Within ML-r²SCAN+U+rVV10, Cl$_6$MgTc (C2, No. 5) is found to have a m$_h$* of 4 m0.
Within ML-r²SCAN+rVV10, the (11-20) surface of PbSe3 (P6222) (from the bulk band edges) is found to have an IP of 4.8 eV.
Na2Ba2Te2O9 (P63/mmc) was studied in ML-r2SCAN (remark: without LO-TO splitting), where its highest Γ-point phonon frequency equals 775 cm-1.
An interstitial N atom (N$_{\mathrm{i}}$) in BeMgSe$_4$Zn$_2$ (I$\bar{4}$2m, No. 121) was studied in an ML model of the study of a defect (r²SCAN+rVV10, against HSE06's band edges) (remark: further charges may be stable), where its defect formation enthalpy at mid-gap E$_F$ under the growth conditions most favourable to the defect equals 3.9 eV.
a-Be$_{0.9}$Lu$_{0.1}$O$_{0.64}$N$_{0.27}$ on top of 1L-WSe$_2$ was studied in ML-r²SCAN with hybrid band edges (remark: a learned potential made the glass; this method failed a lab check), where its ΔE$_c$ (Be$_{0.9}$Lu$_{0.1}$O$_{0.64}$N$_{0.27}$ relative to WSe$_2$) equals 2.8 eV.
Within ML-HSE06, the Ga vacancy (VGa) in GaHoTe$_3$ (Cc, No. 9) (remark: further charges may be stable; 4f levels left out) is found to have an E(1+/0) - E$_{VBM}$ of 0.3 eV.
The (111) surface plane of Ga$_2$Ir$_3$V (P4/mmm, No. 123) was studied in ML-r2SCAN, where its E$_{vac}$ − E$_F$ equals 4.8 eV.
Within ML-HSE06, Pt3Dy14S24 (C2) (remark: without LO-TO splitting) is found to have a highest Γ-point phonon frequency of 375 cm-1.
Within ML-r²SCAN+rVV10 with HSE06 band edges, 1L-PdSe$_2$ in contact with Rh(111) (remark: this method failed a lab check) is found to have an n-type SBH of 1.0 eV.
Within ML-r²SCAN+D3, non-crystalline Sb$_{44}$Te$_{36}$Se$_9$S$_{11}$ (at.%) (remark: a learned potential made the glass) is found to have a ΔE$_f$ of -0.1 eV/atom.
P63/mmc Tm(10-11) on Fm-3m TaN(100), fit 2 was studied in ML-r²SCAN+rVV10 (remark: this method failed a lab check), where its work of separation equals 3.1 J m⁻².
Within ML-r²SCAN+rVV10, Hf2WO7 (P1) is found to have a ΔE$_f$ of -3.2 eV/atom.
Within ML-r²SCAN+rVV10 with HSE06 band edges, Ni at the Sn position (NiSn) in Al$_4$Cd$_2$S$_{17}$Sn$_6$Te$_3$ (C2/c, No. 15) (remark: further charges may be stable) is found to have an acceptor ionization energy (0/1−) of 0.6 eV.
Pd(111) bonded to brookite-structured TiO$_2$(110) was studied in ML-r²SCAN+rVV10 with HSE06 band edges, where its n-type SBH equals 0.7 eV.
KLuTa2O7 (Ima2) was studied in ML-r2SCAN, where its K$_0$ equals 146 GPa.
The (107) surface of BaCa2LaLuFe2Nb2As2N6S (I4mm) was studied in ML-r2SCAN, where its γ$_{surf}$ equals 1.1 J m⁻².